Estimated by a model fitted to DFT

{"compound": "I4/mmm Sr2ZnN2(001) with a Pm-3m HoTl(100) overlayer", "method": "ML-r²SCAN+rVV10", "remark": "this method failed a lab check: work of separation", "interface separation energy [J/m2]": 2.22}
{"compound": "Pm-3m Ni3Ge(111) on I4/mcm CuAl2(110)", "method": "ML-r²SCAN+rVV10", "interface separation energy [J/m2]": 3.81}
{"compound": "Ir(001) on SiO2(001) (α-cristobalite structure)", "method": "ML-r²SCAN+rVV10", "remark": "this method failed a lab check: a work of adhesion's change between two substrates", "work of interfacial separation per unit area [J/m2]": 2.14}
{"compound": "P63/mmc MoTe2(0001) on I-42d AgInTe2(110)", "method": "ML-r²SCAN+rVV10", "interface separation energy [J/m2]": 0.23}
{"compound": "C2221 Y3TaO7(100) with a P63/m Nb3Te4(10-10) overlayer", "method": "ML-r²SCAN+rVV10", "remark": "this method failed a lab check: work of separation", "interface separation energy [J/m2]": 1.26}
{"compound": "Pm-3m TbMg(100) on P4/mmm PdHg(111)", "method": "ML-r²SCAN+rVV10", "interface separation energy [J/m2]": 3.24}
{"compound": "Fm-3m LaS(100) with a P63/mmc Co(10-10) overlayer", "method": "ML-r²SCAN+rVV10", "interface separation energy [J/m2]": 2.42}
{"compound": "P63/mmc Ti(0001) with a P6/mmm BaAg5(0001) overlayer", "method": "ML-r²SCAN+rVV10", "interface separation energy [J/m2]": 3.06}
{"compound": "R-3m B6As(10-11) with a Pm-3m RuAl(100) overlayer", "method": "ML-r²SCAN+rVV10", "remark": "this method failed a lab check: work of separation", "interface separation energy [J/m2]": 4.25}
{"compound": "Fm-3m TbAs(100) with a Cmcm ScGe(001) overlayer", "method": "ML-r²SCAN+rVV10", "interface separation energy [J/m2]": 1.23}
{"compound": "I4/mmm Sr2TiO4(001) with a Fm-3m LaSe(100) overlayer", "method": "ML-r²SCAN+rVV10", "remark": "this method failed a lab check: work of separation", "interface separation energy [J/m2]": 0.76}
{"compound": "P42/mmc PtS(100) with a F-43m InAs(110) overlayer", "method": "ML-r²SCAN+rVV10", "interface separation energy [J/m2]": 1.23}